Compound  Symmetry  System  Method  Remark  Result
V3Ge on 4H-SiC(0001)  -  -  ML-r2SCAN meta-GGA  -  interface energy E_int 1.91 J/m2
amorphous NaZrOxNy (Na:Zr = 85:15, O:N = 36:64)  -  -  ML-r2SCAN meta-GGA  a learned potential made the glass  εs 11.4
amorphous SiAlOxNy (Si:Al = 97:3, O:N = 77:23)  -  -  ML-r2SCAN meta-GGA  a learned potential made the glass  formation energy -2.39 eV atom⁻¹
SrLaMgTaO6(1 0 0) slab  P21, #4  -  ML-r2SCAN meta-GGA  -  ionization potential 5.99 eV
TiOS  P-6m2, #187  S and O on each other's sites, charge: 0  ML-r²SCAN+rVV10  -  energy required to interchange two atoms on nearby lattice sites 2.54 eV
Mn2ZrO4(1 0 0) slab  P4122, #91  from the bulk band edges  ML-HSE06 hybrid DFT  -  ionization potential 5.11 eV
monolayer HfSe2 in contact with Ta2Se  -  -  ML-r²SCAN+rVV10  -  rigid work of separation 0.38 J/m2
Zn2SnSe4  I-4, #82  N(Se) defect  ML-r²SCAN+rVV10 with HSE06 band edges  further charges may be stable  (0/-1) defect level above the top of the valence band 0.70 eV
Al5CoPd4  Pmm2  -  ML-r2SCAN meta-GGA  -  predicted bandgap energy 0.00 eV
Y2MnO5  C2/m  -  ML-r2SCAN meta-GGA  -  rigidity modulus 74 GPa
Ga5Hg3(1 1 2) slab  I4/mcm, #140  -  ML-r2SCAN meta-GGA  -  surface energy per unit area 0.37 J/m2
Be2C  Fm-3m  Al on C's site  ML-HSE06 hybrid DFT  further charges may be stable  (0/-1) defect level above the top of the valence band 1.38 eV
Sr20Al6Ga3Pd3  R-3m, #166  -  ML-r2SCAN meta-GGA  -  B0 25.9 GPa
Ba2NiPdIn6(0 0 1) slab  Immm, #71  -  ML-r2SCAN meta-GGA  -  surface energy per unit area 0.68 J/m2
Zr9CoPd8CuPb9  I-4m2, #119  -  ML-r2SCAN meta-GGA  -  predicted bandgap energy 0.00 eV
Ca3Fe4Sn4  I-43m, #217  -  ML-r2SCAN meta-GGA  -  electron-phonon resistivity at 300 K 155 μΩ·cm
K2Sr5Br12(1 0 -2) slab  P1, #1  -  ML-r²SCAN+rVV10  -  surface energy per unit area 0.29 J/m2
amorphous La39Si38Sr14Ti9 oxide  -  -  ML-HSE06 hybrid DFT  a learned potential made the glass  predicted Eg including tail states 5.08 eV
Al7Fe2Ag35SeS29  F222  (011) surface  ML-r2SCAN meta-GGA  -  surface energy per unit area 0.41 J/m2
Pm-3m Sr3SnO(100) on R-3m Ca2AsI(10-14)  -  -  ML-r²SCAN+rVV10  this method failed a lab check  work of separation per unit area 0.88 J/m2
melt-quenched amorphous Al₂O₃-ZrO₂ (molar ratio 88.7:11.3)  -  -  ML-r²SCAN+rVV10  a learned potential made the glass  modulus of elasticity in tension 162 GPa
BL YAgAs2Se6  -  -  ML-r²SCAN+rVV10  this method failed a lab check  separation energy per unit area 0.274 J/m2
amorphous Si0.96Hf0.04O2  -  -  ML-r²SCAN+rVV10  a learned potential made the glass  formation energy -3.00 eV atom⁻¹
monolayer PdSe2 in contact with Ir(111)  -  -  ML-r²SCAN+rVV10 with HSE06 band edges  this method failed a lab check  Ec − EF at the interface 1.06 eV